Estimated by a model fitted to DFT

ML-predicted r2SCAN+rVV10 predicts that Ag(111) on top of KSnAs(10-10) (remark: this method failed a lab check: work of separation) has an ideal work of separation of 0.82 J/m2.

ML-predicted r2SCAN+rVV10 gives I4/mmm MoSi2(101) on P6222 NbGe2(0001) an ideal work of separation of 3.09 J/m2.

ML-predicted r2SCAN+rVV10 predicts that Pb(001) on HfGeO4(112) (scheelite structure) (remark: this method failed a lab check: a work of adhesion's change between two substrates) has an ideal work of separation of 0.93 J/m2.

ML-predicted r2SCAN+rVV10 predicts that MgB2(10-11) on top of LaPb3(110) has an ideal work of separation of 1.45 J/m2.

ML-predicted r2SCAN+rVV10 predicts that tetragonal YSi2(103) on top of ε-GaSe(0001) (remark: this method failed a lab check: work of separation) has an ideal work of separation of 0.37 J/m2.

ML-predicted r2SCAN+rVV10 gives Cs2HgO2(110) on top of CsCl(100) an ideal work of separation of 0.24 J/m2.

ML-predicted r2SCAN+rVV10 predicts that Co2MnGe(100) on top of Ir(111) has an ideal work of separation of 5.21 J/m2.

ML-predicted r2SCAN+rVV10 gives ThSe(100) on top of Zr3Te(100) an ideal work of separation of 1.76 J/m2.

ML-predicted r2SCAN+rVV10 gives Bi2GeTe4(0001) on top of WO3(001) an ideal work of separation of 0.25 J/m2.

ML-predicted r2SCAN+rVV10 gives TiGa3(101) on top of ZrSiO4(110) (remark: this method failed a lab check: work of separation) an ideal work of separation of 1.17 J/m2.

ML-predicted r2SCAN+rVV10 gives α-silicon nitride-structured Si3N4(0001) with a CuAu(101) overlayer (remark: this method failed its lab check) an ideal work of separation of 1.17 J/m2.

ML-predicted r2SCAN+rVV10 predicts that NbO(100) on top of TiS2(0001) (remark: this method failed a lab check: work of separation) has an ideal work of separation of 2.23 J/m2.

ML-predicted r2SCAN+rVV10 predicts that Ru2B3(10-12) on top of SrHg(100) has an ideal work of separation of 2.56 J/m2.

ML-predicted r2SCAN+rVV10 predicts that ZrSiS(001) on top of PtS(101) (remark: this method failed a lab check: work of separation) has an ideal work of separation of 0.73 J/m2.

ML-predicted r2SCAN+rVV10 predicts that CuAlTe2(001) on top of SrSe(100) has an ideal work of separation of 0.29 J/m2.

ML-predicted r2SCAN+rVV10 gives I4/mcm W2B(001) on P-4m2 AlInP2(112) [zincblende (110)] (remark: this method failed a lab check: work of separation) an ideal work of separation of 3.42 J/m2.